{"compound": "SrNb2V2O11", "space_group": "R-3m", "method": "ML-DFT (r2SCAN)", "hole mass (in the ab plane) [m_e]": 1.47}
{"compound": "ErOI", "space_group": "P4/nmm", "method": "ML-r²SCAN+rVV10", "hole mass (in the ab plane) [m_e]": 0.64}